Surrogate-model predictions

Formula	Space group	Case	Functional	Remark	Result
polar orthorhombic HfO2	-	nearest-neighbor pair of Se on the O site and a N atom occupying an O site	ML-estimated HSE06	shallow levels aren't counted	transition level above valence band (+1/-1) 2.58 eV
α-Al2O3	-	Ga substituting for O and Li on the Al sublattice on neighbouring sites	estimated HSE06	shallow levels aren't counted	ε(-2/-3) − E_V 5.43 eV
wurtzite AlN	P63mc	phosphorus atom occupying a nitrogen site beside magnesium at an aluminum site	surrogate HSE06	shallow levels aren't counted	transition level above valence band (0/-1) 1.95 eV
β-Ga2O3	-	N interstitial beside Al on the Ga site	ML-estimated HSE06	shallow levels aren't counted	transition level above valence band (+3/+2) 0.22 eV
α-quartz GeO2	-	complex of an extra, interstitial Co atom and a Mn interstitial	estimated HSE06	shallow levels aren't counted	transition level above valence band (+1/0) 4.22 eV
C	Fd-3m	nearest-neighbor pair of Cr replacing a C atom and Be at a C site	ML-predicted HSE06	shallow levels aren't counted	thermodynamic charge transition level (0/-1) from the valence band 3.42 eV
silicon	-	Zn in place of one Si atom paired with a Fe interstitial	ML-predicted HSE06	shallow levels aren't counted	transition level above valence band (+1/0) 0.15 eV
wurtzite GaN	-	Be on the Ga sublattice with La substituting for Ga as its nearest neighbour	estimated HSE06	shallow levels aren't counted	transition level above valence band (+1/0) 0.37 eV
orthorhombic Si2N2O	-	O atom occupying a N site beside a Ca atom occupying a Si site	estimated HSE06	shallow levels aren't counted	transition level above valence band (0/-1) 1.43 eV
β-Si3N4	-	Sc_Si-Ti_Si complex	ML-HSE06	shallow levels aren't counted	thermodynamic 0/-1 level above the valence band 0.6 eV
hafnon, HfSiO4	-	vacant O site beside a vacant Hf site	surrogate HSE06	shallow levels aren't counted	thermodynamic charge transition level (-2/-4) from the valence band 4.93 eV